LaMgNi2Si2 (space group I4_1/amd, No. 141) by ML-r2SCAN => C11 201 GPa
ordered Hf0.5Zr0.5Al4Ir6 (space group P6_3/mmc, No. 194) by ML-r2SCAN => C11 412 GPa
BiSe (bismuth monoselenide) (space group Cmcm, No. 63) by ML-r2SCAN+rVV10 => C11 85 GPa
TlCr2Bi7O18 (space group P2/m, No. 10) by ML-r2SCAN => C11 107 GPa
HfPRh (space group P6_3/mmc, No. 194) by ML-r2SCAN => C11 319 GPa
Ba2AlAsS5 (space group Pnma, No. 62) by ML-r2SCAN+rVV10 => C11 59 GPa
La2InGa3 (space group Fmmm) by ML-r2SCAN => C11 145 GPa
Ba2ZnIrO6 (space group I4/m, No. 87) by ML-r2SCAN => C11 204 GPa
Ba4CaAl5Sn (space group P-6m2, No. 187) by ML-r2SCAN => C11 66 GPa
Sr6S5 (space group C2/m, No. 12) by ML-r2SCAN+rVV10 => C11 88 GPa
LiCo2Pd3 (space group P2_1/c, No. 14) by ML-r2SCAN => C11 223 GPa
CaPt3Cu2 (space group P6/mmm, No. 191) by ML-r2SCAN => C11 244 GPa
Sc3Ti3Mn6W2S24 (space group I-4m2, No. 119) by ML-r2SCAN => C11 106 GPa
ordered Mg0.25Zn0.75Pd (space group P4/mmm, No. 123) by ML-r2SCAN => C11 218 GPa
CsTiO2N5 (space group C2/c) by ML-r2SCAN => C11 53 GPa
YTi3Al3Ag6 (space group C2/m) by ML-r2SCAN => C11 164 GPa
Ba3SrPd (space group Pmn2_1, No. 31) by ML-r2SCAN+rVV10 => C11 22 GPa
La3CrIn2O3 (space group R-3m, No. 166) by ML-r2SCAN => C11 127 GPa
K2PdF5 (space group P4/mmm, No. 123) by ML-r2SCAN+rVV10 => C11 58 GPa
CaMg6Zn6 (space group Immm, No. 71) by ML-r2SCAN => C11 109 GPa
Ca2CoTaO6 (space group P2_1/m, No. 11) by ML-r2SCAN+U => C11 278 GPa
Ac6Er3Ga6Cl3O20 (space group P4/mmm) by ML-r2SCAN => C11 236 GPa
Pr4Pt3 (space group I-43d, No. 220) by ML-r2SCAN => C11 105 GPa
La3IrAl3Ge2 (space group P-62m, No. 189) by ML-r2SCAN => C11 112 GPa
Th3GaRe8Si6Sn2 (space group P4/nmm) by ML-r2SCAN => C11 332 GPa
C10H16O10Zn (space group P-1, No. 2) by ML-r2SCAN+rVV10 => C11 36 GPa
In2NiPdZn4 (space group Amm2, No. 38) by ML-r2SCAN => C11 144 GPa
CuAlTeS6 (space group P42nm) by ML-r2SCAN => C11 89 GPa
Sc2TeO6 (scandium tellurate) (space group P4_2/mnm, No. 136) by ML-r2SCAN+U => C11 246 GPa
ScIrNiSn (space group F-43m, No. 216) by ML-r2SCAN => C11 195 GPa
RbH3P2O6 (space group P-1, No. 2) by ML-r2SCAN => C11 44 GPa
Sr6MgAs (space group I4/mmm) by ML-r2SCAN => C11 31 GPa